# Approximate values from a learned model for materials that may not exist (not calculations)

compound	method	remark	density [g/cm³]
Fe$_{0.78}$Zr$_{0.13}$Co$_{0.07}$Si$_{0.02}$ metallic glass	ML-r2SCAN	a learned potential made the glass	7.52
a-Zn$_{0.57}$Sn$_{0.35}$Zr$_{0.08}$O$_{1.43}$	ML-r²SCAN+rVV10	a learned potential made the glass	6.07
amorphous Zn43Si37B13Tc7 oxide	ML-r²SCAN+rVV10	a learned potential made the glass	3.70
amorphous Al62Hf20Si18 oxynitride with 16% N	ML-r²SCAN+rVV10	a learned potential made the glass	4.62
a-Ga$_{0.49}$La$_{0.35}$Al$_{0.16}$O$_{1.5}$	ML-r²SCAN+rVV10	a learned potential made the glass	5.30
a-Ge$_{0.14}$Sb$_{0.37}$Te$_{0.49}$	ML-r²SCAN+rVV10	a learned potential made the glass	5.80
a-Sb$_{0.29}$Se$_{0.44}$S$_{0.27}$	ML-r²SCAN+rVV10	a learned potential made the glass	4.52
a-SiAlO$_{x}$N$_{y}$ (Si:Al = 92:8, O:N = 38:62)	ML-r²SCAN+rVV10	a learned potential made the glass	2.86
amorphous Y71Si17Ta12 oxide	ML-r²SCAN+rVV10	a learned potential made the glass	5.29
a-SiZrCaO$_{x}$N$_{y}$ (Si:Zr:Ca = 66:29:5, O:N = 80:20)	ML-r²SCAN+rVV10	a learned potential made the glass	3.37
Bi$_{0.52}$Hf$_{0.18}$As$_{0.3}$ metallic glass	ML-r²SCAN+rVV10	a learned potential made the glass	8.45
a-Ni$_{0.23}$Ge$_{0.05}$B$_{0.59}$Te$_{0.13}$	ML-r2SCAN	a learned potential made the glass	5.71
Ni$_{0.57}$W$_{0.23}$B$_{0.2}$ metallic glass	ML-r2SCAN	a learned potential made the glass	12.00
a-Ge$_{0.43}$Sb$_{0.29}$Se$_{0.28}$	ML-r²SCAN+rVV10	a learned potential made the glass	5.34
a-Zr$_{0.78}$Si$_{0.19}$Hf$_{0.03}$O$_{2}$	ML-r²SCAN+rVV10	a learned potential made the glass	5.04
amorphous Zr32B27Ni41	ML-r2SCAN	a learned potential made the glass	7.20
Co$_{0.48}$Al$_{0.21}$Fe$_{0.19}$Ni$_{0.12}$ metallic glass	ML-r2SCAN	a learned potential made the glass	7.35
a-P$_{0.06}$Te$_{0.3}$Se$_{0.64}$	ML-r²SCAN+rVV10	a learned potential made the glass	4.69
a-Bi$_{0.69}$Ga$_{0.13}$Se$_{0.18}$	ML-r²SCAN+rVV10	a learned potential made the glass	7.26
a-Ge$_{0.24}$Sb$_{0.25}$S$_{0.51}$	ML-r²SCAN+rVV10	a learned potential made the glass	3.97
Zr$_{0.75}$Si$_{0.12}$P$_{0.13}$ metallic glass	ML-r2SCAN	a learned potential made the glass	6.11
a-P$_{0.75}$Hf$_{0.25}$O$_{2.375}$	ML-r²SCAN+rVV10	a learned potential made the glass	3.76
a-W$_{0.52}$Y$_{0.26}$Hf$_{0.16}$Zr$_{0.06}$O$_{2.39}$	ML-r²SCAN+rVV10	a learned potential made the glass	6.23
amorphous As68Zn24Sn8 oxide	ML-r²SCAN+rVV10	a learned potential made the glass	4.59
a-AlBO$_{x}$N$_{y}$ (Al:B = 83:17, O:N = 15:85)	ML-r²SCAN+rVV10	a learned potential made the glass	2.99
amorphous Si20Te57S23	ML-r²SCAN+rVV10	a learned potential made the glass	4.22
a-Ge$_{0.17}$Si$_{0.5}$Te$_{0.33}$	ML-r²SCAN+rVV10	a learned potential made the glass	4.17
a-Ge$_{0.87}$Si$_{0.06}$La$_{0.07}$O$_{1.965}$	ML-r²SCAN+rVV10	a learned potential made the glass	3.89
a-Ge$_{0.51}$Sb$_{0.13}$Se$_{0.36}$	ML-r²SCAN+rVV10	a learned potential made the glass	5.07
a-Sn$_{0.85}$In$_{0.15}$O$_{1.93}$	ML-r²SCAN+rVV10	a learned potential made the glass	6.63
a-Te$_{0.8}$Lu$_{0.2}$O$_{1.9}$	ML-r²SCAN+rVV10	a learned potential made the glass	6.01
a-HfLaSiO$_{x}$N$_{y}$ (Hf:La:Si = 64:21:15, O:N = 83:17)	ML-r²SCAN+rVV10	a learned potential made the glass	7.89